Values estimated by a neural network for real and hypothetical materials (not simulated directly)

ML-r²SCAN+rVV10 shifted to the HSE06 gap run on MgNPH6Cl3 (No. 6) finished: predicted onset above band gap = 0.207 eV
ML-r2SCAN run on Ba-Co-Cu-Ag compound Ba4CoCu9Ag (No. 215) finished: wavelength (dip in reflectance) = 483 nm
ML-r2SCAN run on Mg2Rh5Te (Pbam) finished: daylight through a 10 nm film = 18.2 %
ML-r²SCAN shifted to the HSE06 gap run on YGaO3 (P63/mmc) finished: predicted onset above band gap = 0.369 eV